- melt-quenched amorphous Ga0.39Zn0.36W0.25O1.695: ML-r2SCAN+rVV10 (remark: a learned potential made the glass) Young's modulus of elasticity 64 GPa
- dizirconium silicide (101) deposited on Ca4P2O(001): ML-r2SCAN+rVV10 with HSE06 band edges (remark: this method failed a lab check) n-SBH 0.30 eV
- B4H10GeS2 (space group C2/c): ML-r2SCAN+rVV10 valence-band hole effective mass 2.49 m₀
- Sc5Si3BN10 (space group P-1), interstitial N (N_i): ML-HSE06 (remark: further charges may be stable) (1+/0) thermodynamic transition level above the valence band edge 1.05 eV
- PaV(AsO4)2 (space group P-3m1): ML-HSE06 estimated band-gap energy 2.62 eV
- Nb5SbO15 (space group P4/n): ML-HSE06 estimated band-gap energy 3.69 eV
- interface of Ba0.5Pb0.5HfO3 with barium stannate, strained to PbHfO3 (001): an ML model of a dielectric-dependent hybrid+SOC (remark: this method failed a lab check) valence-band edge of the first layer above that of the second layer 0.98 eV
- Cu (space group P6/mmm), dilute Ru solute: ML-r2SCAN ΔH_sol (elemental solute reference) 1.05 eV
- Fd-3m La2Zr2O7(110) on I41/amd BaCu2O2(100): ML-r2SCAN+rVV10 with HSE06 band edges valence-band edge of the film above that of the substrate -2.09 eV
- Li3ScI6 (space group C2): ML-HSE06 estimated band-gap energy 3.38 eV
- spinel MnSc2S4, manganese–scandium anti-site defect pair, charge: 0: ML-r2SCAN close anti-site pair energy 1.05 eV
- Na7C8S3 (space group Pmm2), carbon–sodium anti-site defect pair, charge: 0: ML-r2SCAN close anti-site pair energy 3.88 eV
- Y4CuSe3 (space group Cmmm), neutral Cu vacancy, Cu-rich: ML-r2SCAN+rVV10 formation enthalpy 0.62 eV
- Ga2AsP(110)–ScSn2 interface: ML-r2SCAN interface energy 0.20 J/m²
- germanium selenide (100)/BiCuS2(001) heterointerface: ML-r2SCAN+rVV10 with HSE06 band edges valence-band edge of the film above that of the substrate 0.86 eV
- Ag3AsSe4 (space group Pmn21), neutral Ag vacancy, Ag-rich: ML-r2SCAN+rVV10 formation enthalpy 0.49 eV
- ScLa3Au2 (02-21) (space group R32): ML-RPBE adsorption energy of atomic hydrogen at the GGA-RPBE level -0.78 eV
- Zr2CuZn (100) (space group Fm-3m): ML-r2SCAN E_vac − E_F 4.14 eV
- interface of GaAs0.5625P0.4375 with aluminum arsenide, strained to InP (001): ML-HSE06+SOC (remark: this method failed a lab check) valence-band edge of the first layer above that of the second layer 0.50 eV
- Y6AgGa5 (space group Cmmm), silver–gallium anti-site defect pair, charge: 0: ML-r2SCAN close anti-site pair energy -0.01 eV
- Al3Sc(111) on MgAl2O4(001) (spinel structure): ML-r2SCAN+rVV10 (remark: this method failed a lab check) interfacial cleavage energy 0.65 J/m²
- Sc12SiTe3SeS2 (space group I4/mmm): ML-r2SCAN estimated band-gap energy 0.00 eV
- MgCuAu4 (001) (space group C2/m): ML-r2SCAN surface energy per unit area 0.97 J/m²
- Sr2NiMnO2S2 (space group P3m1), at 300 K: ML-r2SCAN κ_L (isotopically pure) 4.3 W/mK